crystal & space group & case & theory & remark & result \\
\hline
Y4Co7Sn6 & Im-3m & - & ML-DFT-r2SCAN & - & shear modulus G 65 GPa \\
monoclinic Ba$_{2}$AlSe$_{4}$ (barium aluminum selenide) & #11 & - & ML-r²SCAN+rVV10 & - & bulk modulus K 36.2 GPa \\
HfZrN & Fd-3m & - & ML-DFT-r2SCAN & - & formation energy -1.30 eV per atom \\
hexagonal HfMoN$_{2}$ (hafnium molybdenum nitride) & #187 & - & ML-DFT-r2SCAN & - & formation energy -1.13 eV per atom \\
rhombohedral K$_{2}$Mn$_{3}$Br$_{2}$Cl$_{6}$ & #166 & - & ML-r²SCAN+U & - & electron effective mass 4.1 m_e \\
PbHfO$_{3}$/SrZrO$_{3}$ heterostructure, coherently strained to (001)-oriented LaInO$_{3}$ & - & - & an ML model of a dielectric-dependent hybrid + SOC & this method failed a lab check & CBO (SrZrO$_{3}$ relative to PbHfO$_{3}$) 1.25 eV \\
HfIr3 on GaAs(001) & - & - & ML-r²SCAN with HSE06 band edges & this method failed a lab check & electron barrier height 0.56 eV \\
tetragonal Cu-Pt-Ga compound Cu$_{3}$Pt$_{4}$Ga & #139 & (112) slab & ML-DFT (LDA) & - & work function φ 5.22 eV \\
cubic BaO (barium oxide) & #225 & C dopant on an O site (C$_\text{O}$) & ML-DD-RSH-CAM & further charges may be stable & ε(0/−1) − E$_{v}$ 3.87 eV \\
orthorhombic SrCuF$_{4}$ (strontium copper fluoride) & #36 & - & ML-DFT-r2SCAN & - & m$_{h}$* 7.0 m_e \\
rhombohedral GeO(BrO$_{3}$)$_{2}$ & #146 & - & ML-r²SCAN+rVV10 & - & formation energy -0.37 eV per atom \\
orthorhombic In$_{3}$CuAu$_{2}$Se$_{6}$ (indium copper gold selenide) & #47 & (013) slab & ML-r²SCAN+rVV10 & - & surface energy γ 0.41 J/m² \\
a-Si$_{0.65}$Ta$_{0.35}$O$_{1.02}$N$_{0.77}$ & - & - & ML-r²SCAN with HSE06's shift & a learned potential made the glass; this method failed a lab check & predicted Tauc band gap 3.61 eV \\
MgNiRuGe & F-43m & - & ML-r²SCAN, quasi-harmonic to first order & - & α$_{V}$/3 at 300 K (r2SCAN) 13.1 ppm/°C \\
monoclinic Al$_{3}$AuO$_{6}$ (aluminum gold oxide) & #10 & - & ML-DFT-r2SCAN & - & bulk modulus K 162 GPa \\
Mg2MnTaO6 & P21/m & - & ML-r²SCAN+U & - & electron effective mass 1.64 m_e \\
orthorhombic SrMg$_{15}$Se$_{8}$S$_{8}$ & #63 & - & ML-DFT-r2SCAN & - & predicted E$_{g}$ 3.04 eV \\
Pd2Cu & C2/m & - & ML-r²SCAN+rVV10 & - & shear modulus G 54 GPa \\
orthorhombic Y-Ta compound YTa$_{5}$ & #38 & - & ML-DFT-r2SCAN & - & bare plasma frequency ω$_{pl}$ 3.99 eV \\
orthorhombic BaAcAl$_{3}$O$_{7}$ (barium actinium aluminum oxide) & #35 & interchange of one Ac atom and one Ba atom, charge: 0 & ML-DFT-r2SCAN & - & total energy change on exchanging the positions of two nearby atoms 0.11 eV \\
monoclinic ZnNi$_{4}$O$_{5}$ (zinc nickel oxide) & #12 & - & ML-r²SCAN+U and HSE06 & - & static dielectric constant ε$_{0}$ 13.1 \\
hexagonal La-Au-Cu compound LaAu$_{2}$Cu$_{3}$ & #191 & - & ML-DFT-r2SCAN & - & bulk modulus K 116 GPa \\
rhombohedral ordered MgSe$_{0.25}$Te$_{0.75}$ & #160 & - & ML-r²SCAN and r²SCAN+rVV10 & - & static dielectric constant ε$_{0}$ 7.2 \\
InGaAs (In fraction 0.5625)/In$_{0.4375}$Al$_{0.5625}$As$_{0.625}$P$_{0.375}$ heterostructure, coherently strained to (110)-oriented InP & - & - & ML-HSE06 + SOC & this method failed a lab check & CBO (In$_{0.4375}$Al$_{0.5625}$As$_{0.625}$P$_{0.375}$ relative to In$_{0.5625}$Ga$_{0.4375}$As) 0.66 eV \\
tetragonal NaEuO$_{2}$ (sodium europium oxide) & #141 & temperature: 300 & ML-DFT-r2SCAN & - & isotopically pure average lattice thermal conductivity at 300 K (r2SCAN, BTE) 5.4 W m-1 K-1 \\
triclinic Sc$_{4}$Zr$_{3}$O$_{12}$ (scandium zirconium oxide) & #1 & (1-20) slab, from the bulk band edges & ML-DFT-r2SCAN & - & IP 6.82 eV \\
I4/mmm Th2N2Te(101) on I41/a SrWO4(112) & - & - & ML-r²SCAN+rVV10 & this method failed a lab check & work of separation 0.93 J/m² \\
monoclinic AgBS$_{2}$ & #15 & - & ML-r²SCAN+rVV10 & - & electron effective mass 0.66 m_e \\
monoclinic MgCa$_{5}$Te$_{6}$ (magnesium calcium telluride) & #12 & vacancy on the Ca sublattice (V$_\text{Ca}$), in the growth limit that most favours this defect & ML-r²SCAN+rVV10 with HSE06 band edges & further charges may be stable & formation energy for E$_{F}$ in the middle of the band gap 0.38 eV \\
tetragonal KNaCuAsS$_{4}$ & #82 & Al dopant on a Cu site (Al$_\text{Cu}$), in the growth limit that most favours this defect & ML-r²SCAN+rVV10 with HSE06 band edges & further charges may be stable & formation energy for E$_{F}$ in the middle of the band gap 2.11 eV \\
Ni2Ge on SiGe(001) & - & - & ML-DFT-r2SCAN & - & γ$_{int}$ 0.74 J/m² \\
tetragonal Fe-Ga-Pt compound FeGa$_{2}$Pt & #123 & - & ML-DFT-r2SCAN & - & formation energy -0.27 eV per atom \\